{"formula": "hexagonal BeO(10-10) covered by scheelite-type SrZnF4(101)", "xc": "ML-r²SCAN+rVV10 with HSE06 band edges", "VBO (SrZnF4 − BeO) [eV]": -1.8}
{"formula": "tetragonal BaTiO3(110) covered by orthorhombic Rb2PtS2(011)", "xc": "ML-r²SCAN+rVV10 with HSE06 band edges", "VBO (Rb2PtS2 − BaTiO3) [eV]": 2.6}
{"formula": "Pnma GeSe(001) on C2/c Y2SiO5(10-1)", "xc": "ML-r²SCAN+rVV10 with HSE06 band edges", "VBO (GeSe − Y2SiO5) [eV]": 3.5}
{"formula": "P4/nmm ThOTe(001) on F-43m InP(110)", "xc": "ML-r²SCAN+rVV10 with HSE06 band edges", "VBO (ThOTe − InP) [eV]": 0.0}
{"formula": "Fm-3m Rb2S(111) on Fm-3m CaO(100)", "xc": "ML-r²SCAN+rVV10 with HSE06 band edges", "VBO (Rb2S − CaO) [eV]": 0.8}
{"formula": "Fm-3m Li2S(111) on Pm-3m KMgF3(100)", "xc": "ML-r²SCAN+rVV10 with HSE06 band edges", "VBO (Li2S − KMgF3) [eV]": 4.2}
{"formula": "P63mc GaN(11-20) on Pna21 MgSiN2(010)", "xc": "ML-r²SCAN+rVV10 with HSE06 band edges", "VBO (GaN − MgSiN2) [eV]": 0.8}
{"formula": "tetragonal SrCu2O2(100) covered by orthorhombic ZnGeN2(010)", "xc": "ML-r²SCAN+rVV10 with HSE06 band edges", "VBO (ZnGeN2 − SrCu2O2) [eV]": -0.3}
{"formula": "tetragonal MnO2(100) covered by hexagonal WS2(0001)", "xc": "ML-r²SCAN+rVV10 with HSE06 band edges", "VBO (WS2 − MnO2) [eV]": 1.4}
{"formula": "Pnma BiF3(010) on C2/c SrSiO3(11-1)", "xc": "ML-r²SCAN+rVV10 with HSE06 band edges", "VBO (BiF3 − SrSiO3) [eV]": -0.9}
{"formula": "Pca21 HfO2(110) on P42/mnm SnO2(100)", "xc": "ML-r²SCAN+rVV10 with HSE06 band edges", "VBO (HfO2 − SnO2) [eV]": 0.3}
{"formula": "ferroelectric orthorhombic ZrO2(210) covered by cubic ZnGa2O4(111)", "xc": "ML-r²SCAN+rVV10 with HSE06 band edges", "VBO (ZnGa2O4 − ZrO2) [eV]": 0.2}